Estimated by a model fitted to DFT

ML-predicted r2SCAN+rVV10 gives cubic GaSb(100) covered by orthorhombic BaZnOS(001) a work of separation W_sep of 0.59 J m-2.